R-3m LiRhO2(0001) on Fm-3m BaF2(111); ML-r2SCAN+rVV10 with HSE06 band edges; valence band lineup (LiRhO2 measured from BaF2) 4.5 eV
I-42m Cu2HgSiTe4(110) on F-43m BN(110); ML-r2SCAN+rVV10 with HSE06 band edges; valence band lineup (Cu2HgSiTe4 measured from BN) 2.8 eV
tetragonal Sr2TiO4 (110)/cubic ZrO2 (111) junction; ML-r2SCAN+rVV10 with HSE06 band edges; valence band lineup (Sr2TiO4 measured from ZrO2) 0.1 eV
tetragonal MnF2 (100)/rhombohedral La4Ti3O12 (10-14) junction; ML-r2SCAN+rVV10 with HSE06 band edges; valence band lineup (MnF2 measured from La4Ti3O12) 0.4 eV
trigonal PtS2 (0001)/post-perovskite CaPtO3 (011) junction; ML-r2SCAN+rVV10 with HSE06 band edges; valence band lineup (PtS2 measured from CaPtO3) 0.7 eV
Fm-3m NiO(100) on Cmcm InVO4(010); ML-r2SCAN+rVV10 with HSE06 band edges; valence band lineup (NiO measured from InVO4) 2.6 eV
cubic RbF (100)/trigonal SrZn2P2 (10-11) junction; ML-r2SCAN+rVV10 with HSE06 band edges; valence band lineup (RbF measured from SrZn2P2) -5.8 eV
cubic RbF (100)/monoclinic InGa3N4 (010) [wurtzite (11-20)] junction; ML-r2SCAN+rVV10 with HSE06 band edges; valence band lineup (RbF measured from InGa3N4) -4.5 eV
Pm-3m BaZrO3(110) on Pnma YScO3(001); ML-r2SCAN+rVV10 with HSE06 band edges; valence band lineup (BaZrO3 measured from YScO3) -0.4 eV
Fm-3m RbBr(110) on R3m KBrO3(11-20); ML-r2SCAN+rVV10 with HSE06 band edges; valence band lineup (RbBr measured from KBrO3) 0.5 eV
R-3m NaInS2(10-14) on P63/mmc Na3As(0001), fit 3; ML-r2SCAN+rVV10 with HSE06 band edges; valence band lineup (NaInS2 measured from Na3As) -2.0 eV
Fm-3m KCl(100) on I-42d CuAlTe2(103); ML-r2SCAN+rVV10 with HSE06 band edges; valence band lineup (KCl measured from CuAlTe2) -2.9 eV
orthorhombic AlInN2 (010) [wurtzite (10-10)]/orthorhombic BaSiO3 (001) junction; ML-r2SCAN+rVV10 with HSE06 band edges; valence band lineup (AlInN2 measured from BaSiO3) 2.1 eV
cubic ZnS (110)/cubic Na2S (110) junction; ML-r2SCAN+rVV10 with HSE06 band edges; valence band lineup (ZnS measured from Na2S) 0.6 eV
Pnma GeSe(100) on Pnma Sb2Se3(100); ML-r2SCAN+rVV10 with HSE06 band edges; valence band lineup (GeSe measured from Sb2Se3) 0.6 eV
rock-salt KI (100)/cubic Cu3TaSe4 (100) junction; ML-r2SCAN+rVV10 with HSE06 band edges; valence band lineup (KI measured from Cu3TaSe4) -1.0 eV
rhombohedral In6WO12 (12-3-1)/rhombohedral CaCN2 (11-20) junction; ML-r2SCAN+rVV10 with HSE06 band edges; valence band lineup (In6WO12 measured from CaCN2) -1.7 eV
orthorhombic Au2O3 (110)/cubic K2PtCl6 (100) junction; ML-r2SCAN+rVV10 with HSE06 band edges; valence band lineup (Au2O3 measured from K2PtCl6) 0.8 eV
trigonal MgBr2 (0001)/monoclinic MgMoO4 (110) junction; ML-r2SCAN+rVV10 with HSE06 band edges; valence band lineup (MgBr2 measured from MgMoO4) 0.0 eV
R-3m Bi2Se3(0001) on P4/nmm SrHCl(001); ML-r2SCAN+rVV10 with HSE06 band edges; valence band lineup (Bi2Se3 measured from SrHCl) 1.0 eV
Cmcm Sr3Sn2O7(100) on P63/mmc K3P(0001), fit 2; ML-r2SCAN+rVV10 with HSE06 band edges; valence band lineup (Sr3Sn2O7 measured from K3P) -2.7 eV
cubic CdTe (110)/α-SrUO4 (01-12) junction, lattice match 2; ML-r2SCAN+rVV10 with HSE06 band edges; valence band lineup (CdTe measured from SrUO4) 2.3 eV
I-42d AgGaS2(103) on I4/mmm Bi2O2Se(101); ML-r2SCAN+rVV10 with HSE06 band edges; valence band lineup (AgGaS2 measured from Bi2O2Se) -0.1 eV
tetragonal CaMoO4 (101)/chalcopyrite AgInTe2 (001) junction; ML-r2SCAN+rVV10 with HSE06 band edges; valence band lineup (CaMoO4 measured from AgInTe2) -2.7 eV
rhombohedral Ga2O3 (01-12)/cubic CeO2 (110) junction, lattice match 2; ML-r2SCAN+rVV10 with HSE06 band edges; valence band lineup (Ga2O3 measured from CeO2) -0.2 eV
rhombohedral KPrS2 (10-14)/monoclinic PbTi3O7 (001) junction; ML-r2SCAN+rVV10 with HSE06 band edges (remark: 4f levels left out); valence band lineup (KPrS2 measured from PbTi3O7) 0.8 eV
monoclinic ScNbO4 (110)/hexagonal CdS (11-20) junction; ML-r2SCAN+rVV10 with HSE06 band edges; valence band lineup (ScNbO4 measured from CdS) -1.8 eV
P-3m1 PtS2(0001) on P-3m1 Pd3As2S8(0001); ML-r2SCAN+rVV10 with HSE06 band edges; valence band lineup (PtS2 measured from Pd3As2S8) 1.0 eV
Pnma CaTiO3(010) on P4/nmm BiOCl(001); ML-r2SCAN+rVV10 with HSE06 band edges; valence band lineup (CaTiO3 measured from BiOCl) 1.8 eV
orthorhombic AlInN2 (010) [wurtzite (10-10)]/rhombohedral InF3 (01-12) junction; ML-r2SCAN+rVV10 with HSE06 band edges; valence band lineup (AlInN2 measured from InF3) 3.9 eV
cubic RuSi (110)/rhombohedral Al2O3 (11-23) junction, lattice match 3; ML-r2SCAN+rVV10 with HSE06 band edges; valence band lineup (RuSi measured from Al2O3) 3.9 eV
trigonal SiO2 (10-10)/monoclinic La2Si2O7 (011) junction; ML-r2SCAN+rVV10 with HSE06 band edges; valence band lineup (SiO2 measured from La2Si2O7) -1.3 eV